Rough figures, taken from calculations and perturbed at random

The nearest-neighbour configuration of an interstitial Cl atom and a single C atom replacing Si in diamond cubic Si (Fd-3m) was studied in approximate HSE06 (remark: the host may rearrange around C_Si–Cl_i(0)), where its charge-neutral pair binding energy equals -0.04 eV. Ti at a site normally held by Zr and one Ga atom in place of a host Zr atom side by side in monoclinic ZrO2 was studied in approximate HSE06 (remark: the host may rearrange around Ga_Zr–Ti_Zr(+1); the host may rearrange around Ga_Zr(+1)), where its binding energy of the +1 complex equals 0.63 eV.